Estimates, from a fitted model

# ML-estimated energy gap [electron-volts]; ML-estimated heat of formation [eV/atom]; ML-estimated mean atomic volume [Å³]; ML-estimated shear modulus G [GPa]
Cs6PO5I 3.76 -2.01 29.7 8.4
KAlTe2 2.66 -0.96 32.5 12.3
Yb6PrTi6GaO24 3.52 -3.51 11.60 90
Cd3NiTe3.96S0.04 0.86 -0.38 29.5 14.6
CaSiP2 (I-42d) 2.08 -0.83 21.1 29.4
Na0.88Rb0.12MgF3 10.63 -3.56 11.73 42.0
TiH6Cl4O3 3.70 -1.33 14.74 7.3
RePbClO3.96S0.04 3.48 -1.55 17.21 12.9
Sm2O2(CN2) 4.32 -2.32 15.04 29.2
La3MnGa0.95Al0.05S7 2.32 -1.94 22.7 29.8
AlAs0.05Sb0.95 1.62 -0.27 28.6 31.4
NiIBr 2.22 -0.50 27.1 10.8
Hf2Ba7.84Eu0.16Se13 1.52 -2.07 30.8 21.6
Cd3Bi2(SBr4)2 2.65 -0.83 28.7 11.2
KZrAsO5 4.75 -2.60 15.44 39.3
MnTeMoSe6 0.99 -0.38 25.1 13.8
LiHgPS4 2.94 -0.62 21.9 15.1
Ni0.9Pt0.1P2 0.46 -0.48 14.17 93
PbTa2P2O11 3.80 -2.64 13.93 53
K2Pd2.91Pt0.09S4 1.51 -0.77 22.8 10.4
Na2In2GeO6 3.69 -1.95 13.80 34.7
La4NdBiS9 1.61 -2.04 24.2 34.0
Ba0.8Ca0.2Mg2P2 1.87 -1.08 24.3 38.0
Cs0.83Fe1.376Dy0.344Se2 (I4/mmm) 0.54 -1.01 26.4 16.2
Cs2NiSe2(H2O)2 2.43 -1.00 19.65 8.2
Cs4HgSb2F12 4.20 -2.54 20.8 9.0
ZnGa1.96Cr0.04Se4 2.34 -0.78 23.9 26.4
Lu12PO20 5.83 -3.79 13.59 72
LiHgBi6SbTe12 0.24 -0.26 32.2 16.9
BaSnTe4Tl2 (I-42m) 0.77 -0.70 34.8 11.3
Cs4Sr3CaF12 10.05 -3.70 20.5 21.9
Hf0.39Zr0.61SiO4 7.00 -3.54 10.94 106